| formula | symmetry | functional | refractive index at 589 nm |
|---|---|---|---|
| RuCdCl₆ | P-31m | ML-r2SCAN+rVV10 shifted to the HSE06 gap | 2.26 |